Estimates, from a fitted model

Columns: ML-estimated energy gap [electron volts]; ML-estimated thermal conductivity [W/(m K)]; ML-estimated formation enthalpy [eV per atom]
NiSiB6 (Cmce, #64) | 1.49, 32, -0.10
Mg2Sr2P2O | 1.90, 2.2, -1.7
HgZnSiSe4 | 2.14, 1.0, -0.56
ZnTl2GeS4 | 2.38, 0.65, -0.57
Cu3Bi5.64As0.36S10I (Pnma, #62) | 0.85, 0.46, -0.35
Cu2Mg0.97Zn0.03SiSe4 | 2.49, 1.4, -0.67
CaBi4Cu3O12 (R-3) | 0.94, 2.1, -1.3
Ca0.9Ba0.1Se (Fm-3m) | 3.85, 4.8, -2.3